Crystal; Method; Valence band offset of SrZrO3 with respect to SiO2 [eV]
SrZrO3(100) (Pm-3m)/SiO2(10-10) (P3221) interface; ML-r2SCAN+rVV10 with HSE06 band edges; 1.6